| Compound | Space group | Case | Theory | Remark | Result |
|---|---|---|---|---|---|
| Cu4MoO5 | I4 | - | ML-r2SCAN | - | hole mass 4.1 m_e |
| TlHf9TaO21 | P-1 | - | ML-HSE06 | - | estimated energy band gap 4.08 eV |
| amorphous 67.4HfO2·16.3Al2O3·16.3GeO2 | - | - | ML-r²SCAN+rVV10 | a learned potential made the glass | E_form -3.31 eV/atom |
| amorphous Sb8As19Si5S68 | - | - | an ML model of a learned potential | - | volumetric mass density 2.80 g/cm3 |
| Ba2Y6Si3C2 | P4/nmm | - | ML-r2SCAN | - | bulk resistivity at room temperature 123 micro-ohm cm |
| Ti3NbSb4(110) slab | Cmmm | - | ML-r²SCAN+rVV10 | - | workfunction 4.68 eV |
| amorphous 51ZnO·49GeO2 | - | - | ML-r²SCAN+rVV10 | a learned potential made the glass | E_form -1.68 eV/atom |
| CuNi2Se4 | Cmmm | (130) surface | ML-r2SCAN | - | workfunction 5.39 eV |
| Ti5VC4(100) slab | C2/m | - | ML-r2SCAN | - | workfunction 3.83 eV |
| Li2CdSe2(102) slab | P42/nmc | - | ML-r²SCAN+rVV10 | - | E_vac − E_VBM 5.42 eV |
| InGaP (In content 43.75%)/AlGaAs (Al content 37.5%) heterojunction, coherently strained to (110)-oriented InP | - | - | ML-HSE06 with spin–orbit coupling | this method failed a lab check | conduction band step from In0.4375Ga0.5625P to Al0.375Ga0.625As 0.09 eV |
| V3Sn in contact with InAs(110) | - | - | ML-r2SCAN | - | interface energy 0.69 J/m^2 |